Estimates from a network trained on simulations for possibly hypothetical materials:

formula; symmetry; theory; remark; result
Zr3Rh; P4/mmm; ML-r²SCAN; -; formation energy per atom -0.4 eV/atom
orthorhombic thorium selenide ThSe2; Pnma; ML-r²SCAN; -; formation energy per atom -2.0 eV/atom
a-Si24.7B8.6La5.9O40.1N20.7; -; ML-r²SCAN+rVV10; a learned potential made the glass; elastic modulus 94 GPa
Li2PdF4; I4/mmm; ML-r²SCAN; -; effective mass of holes 4 m_0